Estimated by a model fitted to DFT

When Ru migration by the vacancy mechanism in SiC (F-43m) (3C, on Si's site, paired with a vacancy of Si, charge +1) is calculated with estimated r2SCAN, the kinetic barrier to long-range diffusion is 5.18 eV.
We ran surrogate HSE06 hybrid DFT on vanadium interstitial migration in α-quartz germanium oxide (No. 152) (+1 charge state) and found that its migration barrier is 0.91 eV.
We ran ML-predicted HSE06 on a single Cd atom replacing Al next to the Sr_Al substitutional defect in zinc-blende AlAs (F-43m) and found that its binding energy in the neutral charge state is 0.65 eV.
When the nearest-neighbour configuration of Sc occupying one Si site and As on the Si sublattice in beta-Si3N4 (P63/m) is calculated with ML-predicted HSE06 (remark: shallow levels aren't counted), the energy of the -2/-4 transition above the valence band top is 5.62 eV.
When a Si_C substitution next to a C interstitial in C (Fd-3m) is calculated with ML-predicted HSE06 (remark: shallow levels aren't counted), the ε(+1/0) above the valence band maximum is 1.18 eV.
We ran surrogate HSE06 on a complex of N replacing an O atom and a V_Zr vacancy in monoclinic ZrO2 and found that its binding energy associated with N_O(-1) + v_Zr(-4) → N_O–v_Zr(-5) is -0.85 eV.
When substitutional F on the N sublattice paired with La substituting for Ga in wurtzite GaN is calculated with estimated HSE06, the binding energy for all-neutral constituents is 1.1 eV.
When Sc on Zr's site next to Si on Hf's site in Hf0.5Zr0.5O2 in hafnia's polar orthorhombic form, with Hf and Zr in alternate (001) planes is calculated with ML-HSE06, the binding energy (positive if they attract) (Sc_Zr(-1) + Si_Hf(0) → Sc_Zr–Si_Hf(-1)) is 0.2 eV.
We ran ML-HSE06 on Pd_int^+2 in HfO2 (P21/c) (monoclinic) and found that its kinetic barrier to long-range diffusion is 3.71 eV.
We ran ML-HSE06 on substitutional La on the Be sublattice paired with substitutional Si on the Be sublattice in wurtzite BeO (P63mc) (remark: shallow levels aren't counted) and found that its -1/-3 charge-state transition energy above the VBM is 8.5 eV.
We ran ML-HSE06 on W_i with charge +3 in SrTiO3 (I4/mcm) (tetragonal) and found that its activation energy for migration is 2.08 eV.
We ran surrogate HSE06 on Ca on In's site next to Si on Ga's site in CuAu-I ordered InGaAs2 (P-4m2) (an ordered alloy) and found that its pair binding energy for a Fermi level at mid-gap is 0.31 eV.
We ran estimated HSE06 on one P atom in place of a host O atom adjacent to the S_O substitutional defect in Cu2O (Pn-3m) and found that its binding energy (positive if they attract) (Fermi level at mid-gap) is 0.03 eV.
When interstitial C beside Si substituting for In in zinc-blende InP is calculated with ML-HSE06, the binding energy (positive if they attract) (between neutral defects) is 1.23 eV.
We ran surrogate HSE06 on an extra, interstitial C atom next to interstitial H in germanium (remark: shallow levels aren't counted) and found that its +1/0 ionization level above the VBM is 0.27 eV.
When a K atom at an interstitial site paired with an extra, interstitial Li atom in bixbyite In2O3 (Ia-3) is calculated with surrogate HSE06, the pair binding energy (K_i(+1) + Li_i(+1) → K_i–Li_i(+2)) is -0.19 eV.
We ran ML-predicted HSE06 on Se replacing an O atom next to an extra, interstitial F atom in zircon (ZrSiO4) (remark: shallow levels aren't counted) and found that its +2/+1 charge-state transition energy above the VBM is 1.17 eV.
We ran ML-r2SCAN on As_int(+1) in Y3Al5O12 (Ia-3d) (garnet) and found that its kinetic barrier to long-range diffusion is 0.77 eV.
We ran ML-estimated HSE06 on an interstitial Na atom adjacent to an interstitial vanadium atom in diamond cubic Si and found that its pairing energy for neutral pair from neutral constituents (positive = bound) is 0.57 eV.
When Y_Ti–V_Ti pair in C54 TiSi2 is calculated with ML-predicted r2SCAN, the migration barrier is 4.04 eV.
We ran surrogate HSE06 on Ba on Sn's site next to La on Sn's site in alpha-SnO (P4/nmm) and found that its pair binding energy (Ba_Sn(0) + La_Sn(+1) → Ba_Sn–La_Sn(+1)) is 0.11 eV.
We ran ML-predicted HSE06 on Y on Al's site next to a vacancy of O in theta-Al2O3 (C2/m) (remark: shallow levels aren't counted) and found that its thermodynamic charge transition level (+2/0) from the valence band is 3.39 eV.
We ran ML-HSE06 on a single Ag atom replacing Si adjacent to an extra O atom between lattice sites in α-quartz SiO2 and found that its energy gain upon Ag_Si(-1) + O_i(0) → Ag_Si–O_i(-1) is 2.29 eV.
We ran ML-estimated HSE06 on a single Te atom replacing O next to a single In atom replacing Ga in monoclinic Ga2O3 and found that its fixed-charge binding energy (q = +4) is 0.01 eV.
We ran ML-predicted r2SCAN on B on interstitial sites, q = +1 in Y2O3 (Ia-3) (bixbyite) and found that its activation energy for migration is 1.4 eV.
When a nearest-neighbor pair of a W atom occupying a B site and Ta substituting for B in cubic BN is calculated with surrogate HSE06, the binding energy (positive if they attract) (Fermi level at the valence band's top) is -2.86 eV.
We ran estimated HSE06 on Mn on Al's site next to O on N's site in wurtzite AlN and found that its binding energy (positive if they attract) (Mn_Al(-1) + O_N(+1) → Mn_Al–O_N(0)) is 1.11 eV.
We ran ML-HSE06 on a complex of the gallium vacancy and a gallium vacancy in crystalline InGaZnO4, with Ga and Zn ordered in rows and found that its fixed-charge binding energy (q = 0) is 1.19 eV.
We ran ML-HSE06 on K on the Ce sublattice as a nearest neighbour of the C_Ce substitutional defect in cubic CeO2 (remark: shallow levels aren't counted) and found that its +2/+1 charge-state transition energy above the VBM is 0.61 eV.
We ran estimated HSE06 on Cd on La's site next to Zr on La's site in rhombohedral LaAlO3 (R-3c) and found that its binding energy (Fermi level at mid-gap) is 0.31 eV.
When a complex of the Cu_Si substitutional defect and a single P atom replacing Si at nearest-neighbour separation in SiGe, ordered as zinc blende (the real alloy is random) is calculated with ML-HSE06, the binding energy (positive if they attract) (Cu_Si(-3) + P_Si(+1) → Cu_Si–P_Si(-2)) is 0.85 eV.
We ran ML-predicted HSE06 on a complex of a F_S substitution and O on the S site in zinc-blende ZnS and found that its binding energy (positive if they attract) (F_S(-1) + O_S(0) → F_S–O_S(-1)) is 0.38 eV.